Learned estimates of DFT results for known or invented materials

ML-r2SCANh run on monoclinic FeS6O20 (space group P21/c, #14) finished: static dielectric constant = 5.87